Machine-learning estimates, not calculations

ML-predicted r2SCAN gives vacancy-assisted P on Ga sites (with V_Ga), q = -1 in GaN (wurtzite) a diffusion barrier of 3.52 eV.
surrogate r2SCAN predicts that migration of interstitial silicon in HfO2 (space group P21/c) (monoclinic, charge +2) has a kinetic barrier to long-range diffusion of 2.68 eV.
ML-r2SCAN predicts that Pd on interstitial sites with charge 0 in ZnTe (zinc-blende) has a migration barrier of 0.43 eV.
ML-HSE06 predicts that B on interstitial sites, q = +1 in HfZrO4 (space group Pc) (ordered ferroelectric) has a diffusion barrier of 1.32 eV.
estimated r2SCAN gives the +1 state of Co interstitial in Al2O3 (space group C2/m) (θ-phase) a hopping barrier for long-range diffusion of 0.32 eV.
ML-estimated hybrid DFT (HSE06) gives vanadium migration by the interstitial mechanism in Ga2O3 (space group C2/m) (β-phase, charge +5) a migration barrier of 1.17 eV.
ML-estimated r2SCAN gives Zn substituting Si and migrating via a Si vacancy [0] in 4H-SiC a migration barrier of 5.02 eV.
surrogate r2SCAN gives the 0 state of O on interstitial sites in diamond a kinetic barrier to long-range diffusion of 3.6 eV.
ML-r2SCAN predicts that substitutional Sr on the B sublattice diffusing with a B vacancy in the 0 charge state in BAs (zinc-blende) has a migration enthalpy of 3.85 eV.
ML-HSE06 predicts that mobile interstitial Nb in charge state +5 in SnO2 (rutile) has a kinetic barrier to long-range diffusion of 1.07 eV.
surrogate r2SCAN predicts that the -2 state of vacancy-mediated Si_Ga (V_Ga partner) in zinc-blende GaSb has a long-range migration barrier of 1.84 eV.
ML-estimated HSE06 predicts that C_i carrying total charge 0 in wurtzite AlN has a diffusion barrier of 1.88 eV.
surrogate r2SCAN gives Ta on Ge moving with a neighbouring V_Ge carrying total charge 0 in germanium a migration barrier of 1.63 eV.
ML-estimated r2SCAN gives Se_O–V_O pair in the +2 charge state in rock-salt MgO an energy barrier for diffusion (excluding formation) of 2.8 eV.
ML-r2SCAN gives Sb in interstitial configuration with charge 0 in HfSiO4 (space group I41/amd) (zircon-type) a migration barrier of 0.39 eV.
ML-predicted r2SCAN predicts that C migration by the vacancy mechanism in Sc2O3 (space group Ia-3) (bixbyite, on O's site, paired with a vacancy of O, charge 0) has a long-range migration barrier of 2.34 eV.
ML-predicted HSE06 gives interstitially diffusing W [0] in YF3 (space group Pnma) (orthorhombic) a rate-limiting migration barrier of 1.3 eV.
ML-estimated r2SCAN gives Na in interstitial configuration with charge +1 in ZrO2 (monoclinic) a migration enthalpy of 2.36 eV.
surrogate r2SCAN gives mobile interstitial As carrying total charge +3 in ZrSiO4 (space group I41/amd) (zircon-type) a migration barrier of 1.34 eV.
ML-r2SCAN predicts that K migration by the vacancy mechanism in TiSi2 (space group Fddd) (C54, on Ti's site, paired with a vacancy of Ti) has an activation energy for migration of 3.57 eV.
ML-r2SCAN gives Cl substituting Rh and migrating via a Rh vacancy in Rh (fcc) a kinetic barrier to long-range diffusion of 1.24 eV.
ML-r2SCAN predicts that the 0 state of Cr_i in Cu2O (space group Pn-3m) (cuprite) has a migration enthalpy of 0.78 eV.
ML-estimated r2SCAN predicts that the Cu_Ga-V_Ga pair with charge -5 in GaAs (zinc-blende) has a kinetic barrier to long-range diffusion of 1.91 eV.
ML-estimated r2SCAN gives B on interstitial sites in ZrN (rock-salt) an activation energy for migration of 1.72 eV.